Formula & Symmetry & System & Functional & Remark & Result \\
\hline
47HfO₂–27TiO₂–26SnO₂ glass (mol%) & - & - & ML-r2SCAN+rVV10 & a learned potential made the glass & gravimetric density 7.34 g/cc \\
Ag2O8S2Ti3Y2 & P-1 & - & ML-hybrid DFT (HSE06) & - & high-frequency dielectric constant 5.52 \\
a-ZrO2/crystalline ZnWC2 interface & - & - & ML-DFT (r2SCAN) & a learned potential made the glass; this method failed a lab check & metal gate effective work function 4.34 eV \\
barium calcium sulfide (BaCa3S6) & I41md & - & ML-DFT (r2SCAN) & - & average lattice thermal conductivity κL at 300 K without isotope scattering (Boltzmann transport equation, r2SCAN) 1.32 W/m-K \\
Cl5P4S5Ta & P-1 & - & ML-HSEsol & - & static relative permittivity 5.31 \\
LiSc2O4 & Pnma & - & ML-hybrid DFT (HSE06) & - & estimated electronic band gap 0.73 eV \\
AsH2LiO3 & Pna21 & - & ML-DFT (r2SCAN) & - & me* 2.74 m0 \\
amorphous Zr28.7La2.7Si2.4O66.2 & - & - & ML-r2SCAN+rVV10 & a learned potential made the glass & Young's modulus 129 GPa \\
Cu3Au(100) on top of RbYS2(10-14) & - & - & ML-r2SCAN+rVV10 & this method failed a lab check & work of separation per unit area 1.07 J m-2 \\
barium bismuth oxide (BaBi2O4) & C2/m & H interstitial, Δμ at the growth limit of lowest defect ΔHf & ML-r2SCAN+rVV10 with HSE06 band edges & further charges may be stable & formation energy with the Fermi level at midgap 0.08 eV \\
Ge/Si0.40625Ge0.53125Sn0.0625 on Si(001) & - & - & ML-HSE06+SOC & this method failed a lab check & Ec(Si0.40625Ge0.53125Sn0.0625) - Ec(Ge) -0.22 eV \\
chromium(II) oxide (CrO) & Pmmn & - & ML-r2SCAN+U and HSE06 & - & static relative permittivity 9.1 \\